Compound	Space group	System	Functional	Surface energy γ [J m-2]
Ag5ZnSb	Cm	(110) surface	ML-DFT (r2SCAN)	0.72